Neural-network predictions for known or invented materials (not first-principles results):

At the ML-r²SCAN+rVV10 level, ordered Ca3As1.5P0.5 [P2_1/c] shows a hole effective mass mh* of 1.78 m0.

According to ML-DFT (r2SCAN), Sc6C2ON2 [C2/m] has an unscreened plasma frequency of 2.55 eV.